formula, symmetry, case, method, E_form [eV]
RePt2, P-3m1, "neutral Re vacancy, Re-rich", ML-r2SCAN meta-GGA, 1.3
ScMgRhIr, F-43m, "neutral Sc vacancy, Sc-rich", ML-r2SCAN meta-GGA, 4.8
orthorhombic Hg2Hf4PoSb, No. 59, "neutral mercury monovacancy (VHg), Hg-rich conditions", ML-r²SCAN+rVV10, 1.9
monoclinic Ir2Si3, No. 11, "neutral iridium monovacancy (VIr), Ir-rich conditions", ML-r2SCAN meta-GGA, 3.0
orthorhombic LaZnMn2, No. 44, "neutral zinc monovacancy (VZn), Zn-rich conditions", ML-r2SCAN meta-GGA, 1.4
tetragonal Fe2YGe2, No. 139, "neutral germanium monovacancy (VGe), Ge-rich conditions", ML-r2SCAN meta-GGA, 2.6
Ta3GeN, Cmcm, "neutral Ge vacancy, Ge-rich", ML-r²SCAN+rVV10, 1.8
hexagonal ZnAgLaH2, No. 194, "neutral lanthanum monovacancy (VLa), La-rich conditions", ML-r2SCAN meta-GGA, 3.6
tetragonal Al3BaGe, No. 123, "neutral germanium monovacancy (VGe), Ge-rich conditions", ML-r2SCAN meta-GGA, 1.2
rhombohedral NbK2Se2, No. 160, "neutral niobium monovacancy (VNb), Nb-rich conditions", ML-r²SCAN+rVV10, 0.9
Sr3GeO5, I4/mcm, "neutral O vacancy, O-rich", ML-r2SCAN meta-GGA, 4.4
Si2CO6, I4/m, "neutral O vacancy, O-rich", ML-r²SCAN+rVV10, 4.4